# ML estimates

We ran ML-DFT (r2SCAN) on the (11-1) face of Ag2CoAsS4 (Pc, No. 7) (from the bulk band edges) and found that its ionization potential is 5.70 eV.
We ran ML-hybrid DFT (HSE06) on the (001) surface of Cu3Mo2O8(SeO3) (P-1) (from the bulk band edges) and found that its ionization potential is 8.20 eV.